Machine-learning estimates for known or invented materials.

1. orthorhombic AgBAu3F14 (130) surface (space group Cmc2_1, orthorhombic), from the bulk band edges: ML-r²SCAN ionization potential (IP) 8.9 eV
2. rhombohedral Sr6AsAl(CO3)6 (0001) surface (space group R-3, rhombohedral), from the bulk band edges: ML-HSE ionization potential (IP) 5.8 eV
3. Ba2LuScH2O4 (space group P21/m), (100) surface, from the bulk band edges: ML-HSE ionization potential (IP) 5.4 eV
4. orthorhombic PbS (lead monosulfide) (space group Cmcm, orthorhombic), (111) surface, from the bulk band edges: ML-r2SCAN+rVV10 ionization potential (IP) 5.0 eV
5. Cd2Sn2SbAs3 (space group C2), (151) surface, from the bulk band edges: ML-r2SCAN+rVV10 ionization potential (IP) 4.8 eV
6. BaP2O6 (space group Pmma), (201) surface, from the bulk band edges: ML-HSE ionization potential (IP) 8.9 eV
7. tetragonal SmAgUO5 (100) surface (space group P-4n2, tetragonal), from the bulk band edges: ML-r²SCAN (remark: 4f levels left out) ionization potential (IP) 5.5 eV
8. K2LiAlH6 (space group R-3m), (01-12) surface, from the bulk band edges: ML-r²SCAN ionization potential (IP) 3.4 eV
9. orthorhombic YNiB3O7 (110) surface (space group Cmme, orthorhombic), from the bulk band edges: ML-r2SCAN+U ionization potential (IP) 7.4 eV
10. IO2F (space group Pca21), (010) surface, from the bulk band edges: ML-r²SCAN ionization potential (IP) 8.5 eV
11. NiGeF6 (space group R-3), (10-14) surface, from the bulk band edges: ML-HSE ionization potential (IP) 11.0 eV
12. monoclinic InAsSe2S2 (10-1) surface (space group C2, monoclinic), from the bulk band edges: ML-r2SCAN+rVV10 ionization potential (IP) 6.3 eV
13. Ca4V2O9 (space group P63/m), (0001) surface, from the bulk band edges: ML-r²SCAN ionization potential (IP) 4.8 eV
14. orthorhombic MgNi4O5 (010) surface (space group Immm, orthorhombic), from the bulk band edges: ML-r2SCAN+U ionization potential (IP) 5.1 eV
15. rhombohedral BaAl4Sb4S (11-20) surface (space group R3m, rhombohedral), from the bulk band edges: ML-r2SCAN+rVV10 ionization potential (IP) 4.8 eV
16. K4Mg2SnGe (space group Amm2), (100) surface, from the bulk band edges: ML-HSE ionization potential (IP) 2.0 eV
17. monoclinic Y7CrCo8B16O48 (100) surface (space group P2_1/c, monoclinic), from the bulk band edges: ML-r2SCAN+U ionization potential (IP) 6.4 eV
18. Zn5OSe4 (space group I-4m2), (111) surface, from the bulk band edges: ML-r2SCAN+U ionization potential (IP) 6.0 eV
19. rhombohedral Sr2NBr (strontium nitride bromide) (space group R-3m, rhombohedral), (10-14) surface, from the bulk band edges: ML-r2SCAN+rVV10 ionization potential (IP) 3.3 eV
20. trigonal CaVSbO6 (0001) surface (space group P-31c, trigonal), from the bulk band edges: ML-HSE ionization potential (IP) 6.7 eV
21. tetragonal Li4NH (lithium nitride hydride) (space group I4_1/a, tetragonal), (103) surface, from the bulk band edges: ML-HSE ionization potential (IP) 3.6 eV
22. monoclinic La3BiO6 (001) surface (space group C2/m, monoclinic), from the bulk band edges: ML-r²SCAN ionization potential (IP) 3.9 eV
23. orthorhombic CrSe (chromium monoselenide) (space group Pnnm, orthorhombic), (100) surface, from the bulk band edges: ML-r2SCAN+rVV10 ionization potential (IP) 5.1 eV
24. hexagonal LaAl3C3 (0001) surface (space group P6_3/mmc, hexagonal), from the bulk band edges: ML-r²SCAN ionization potential (IP) 1.7 eV
25. orthorhombic ClO2F (chloryl fluoride) (space group P2_12_12_1, orthorhombic), (001) surface, from the bulk band edges: ML-r2SCAN+rVV10 ionization potential (IP) 8.8 eV
26. orthorhombic RaSi2O2N2 (110) surface (space group Pbcn, orthorhombic), from the bulk band edges: ML-r²SCAN ionization potential (IP) 5.0 eV
27. trigonal Rb2GeI6 (01-11) surface (space group P-3m1, trigonal), from the bulk band edges: ML-r²SCAN ionization potential (IP) 6.0 eV
28. hexagonal ordered MgSe0.8125S0.1875 (10-13) surface (space group P6_3/mmc, hexagonal), from the bulk band edges: ML-r²SCAN ionization potential (IP) 5.6 eV
29. BiCaO(SbO4) (space group P-1), (01-1) surface, from the bulk band edges: ML-HSE ionization potential (IP) 6.9 eV
30. monoclinic MgTiGeO5 (100) surface (space group C2/c, monoclinic), from the bulk band edges: ML-HSE ionization potential (IP) 8.4 eV
31. BaS (space group Pm-3m), (100) surface, from the bulk band edges: ML-HSE ionization potential (IP) 5.8 eV
32. Mg5Zn4O9 (space group Cmc21), (510) surface, from the bulk band edges: ML-r²SCAN ionization potential (IP) 5.9 eV